Predictions of a model fitted to DFT

ML-DFT (r2SCAN) predicts that a (001) slab of BaZr2O5 (Pmmn, No. 59) has an E_surf of 0.8 J m⁻².

ML-HSE06+D3 gives Mg9Sb4N2 (C2/m, No. 12) a formation energy from the elements of -0.6 eV atom⁻¹.

ML-r2SCAN+U gives Y2CoO5 (C2/c, No. 15) a conduction-band effective mass of 8 m_e.

ML-DFT (r2SCAN) predicts that a-Te23Ge9Se68 (remark: a learned potential made the glass) has a static relative permittivity of 14.

ML-DFT (r2SCAN) predicts that Na3La2YHf6O18 (P-1, No. 2) has a static εr of 26.

ML-DFT (r2SCAN) gives Gd4Bi2O7S3 (I41/amd, No. 141) a predicted electronic band gap of 0.5 eV.

ML-RPBE gives a (100) slab of WTe2 (tungsten ditelluride) (Pa-3, No. 205) a carbon adsorption energy calculated with the RPBE functional of 3.9 eV.

ML-DFT (r2SCAN) predicts that the Ag host with La solute at T = 700 K has an intergranular segregation free energy of -0.9 eV.